Machine-learning estimates, not calculations

Crystal  Functional  Remark  Result
In(101) deposited on Zr3AlN(010)  surrogate r²SCAN+rVV10  -  work of interfacial separation 3.1 J/m2
P4/nmm HfSiS(001) on P4/nmm NdOCl(001)  surrogate r²SCAN+rVV10  this method failed a lab check: work of separation  work of interfacial separation 0.3 J/m2
YB2(11-20) deposited on Cu15Si4(110)  surrogate r²SCAN+rVV10  -  work of interfacial separation 3.3 J/m2
Y4C5(100) deposited on Pd(111)  surrogate r²SCAN+rVV10  -  work of interfacial separation 2.8 J/m2
Fm-3m YH2(111) on P21/c MoO2(10-1)  surrogate r²SCAN+rVV10  -  work of interfacial separation 2.5 J/m2
PtCoO2(0001) deposited on ScNi2(110)  surrogate r²SCAN+rVV10  -  work of interfacial separation 5.8 J/m2
Cmc21 SrBi2Ta2O9(100) on P4/nmm ThOSe(001)  surrogate r²SCAN+rVV10  -  work of interfacial separation 0.9 J/m2
GaP(100) deposited on Bi2TeO5(100)  surrogate r²SCAN+rVV10  -  work of interfacial separation 0.7 J/m2
HfRu(100) deposited on MgS(100)  surrogate r²SCAN+rVV10  this method failed a lab check: work of separation  work of interfacial separation 1.8 J/m2
LiZn(110) deposited on TaSi2(0001)  surrogate r²SCAN+rVV10  -  work of interfacial separation 2.7 J/m2
As(0001) deposited on In(110)  surrogate r²SCAN+rVV10  -  work of interfacial separation 0.5 J/m2
Nb5N6(0001) deposited on Bi2Te3(0001)  surrogate r²SCAN+rVV10  this method failed a lab check: work of separation  work of interfacial separation 1.5 J/m2
hexagonal Co(0001) deposited on Hf(10-11)  surrogate r²SCAN+rVV10  -  work of interfacial separation 4.5 J/m2
Im-3m Nb(110) on Cmce CoGe2(201)  surrogate r²SCAN+rVV10  -  work of interfacial separation 3.9 J/m2
Fm-3m NbN(100) on Cmcm TaB(111)  surrogate r²SCAN+rVV10  -  work of interfacial separation 3.4 J/m2
Fm-3m ThGe(100) on P63mc BeO(10-10)  surrogate r²SCAN+rVV10  this method failed a lab check: work of separation  work of interfacial separation 1.3 J/m2
Ir(111) deposited on CaMg2Bi2(0001)  surrogate r²SCAN+rVV10  this method failed a lab check: work of separation  work of interfacial separation 2.2 J/m2
CsICl2(11-20) deposited on Ge(111)  surrogate r²SCAN+rVV10  -  work of interfacial separation 0.9 J/m2
R-3m Ge4As2Te7(0001) on Pca21 HfO2(100)  surrogate r²SCAN+rVV10  -  work of interfacial separation 0.4 J/m2
P63/mmc Ru(10-10) on P21/m MoTe2(001)  surrogate r²SCAN+rVV10  -  work of interfacial separation 2 J/m2
TiSi(210) (FeB structure)/Be(0001) interface  surrogate r²SCAN+rVV10  this method has passed no lab check, and failed one on pairs that react  work of separation (WoS) 2.7 J/m2
Y2C(0001) deposited on Li2Te(111)  surrogate r²SCAN+rVV10  this method failed a lab check: work of separation  work of interfacial separation 0.7 J/m2
GaSe(0001) [P63/mmc] deposited on hexagonal ZnS(10-10)  surrogate r²SCAN+rVV10  -  work of interfacial separation 0.3 J/m2
Co2MnSn(100) deposited on Ni3Se2(10-11)  surrogate r²SCAN+rVV10  -  work of interfacial separation 2.8 J/m2
VNi3(001) deposited on Gd2Ti2O7(110)  surrogate r²SCAN+rVV10  this method failed a lab check: work of separation  work of interfacial separation 2 J/m2
Co2MnSi(111) deposited on Ta6S(001)  surrogate r²SCAN+rVV10  -  work of interfacial separation 4.9 J/m2
Co2AlSi2(01-11) deposited on Ga(001)  surrogate r²SCAN+rVV10  -  work of interfacial separation 1.9 J/m2
SrRuO3(010) deposited on cubic PbTiO3(100)  surrogate r²SCAN+rVV10  this method failed a lab check: work of separation  work of interfacial separation 2.9 J/m2
BaAg2(011) deposited on CoSi(110)  surrogate r²SCAN+rVV10  -  work of interfacial separation 1.9 J/m2
Ca4P2O(110) deposited on Ba3P4(010)  surrogate r²SCAN+rVV10  -  work of interfacial separation 1 J/m2
fcc Co(100) deposited on CuBSe2(101)  surrogate r²SCAN+rVV10  this method failed a lab check: work of separation  work of interfacial separation 2.1 J/m2
AlSb(100) deposited on ScPtSb(100)  surrogate r²SCAN+rVV10  -  work of interfacial separation 2 J/m2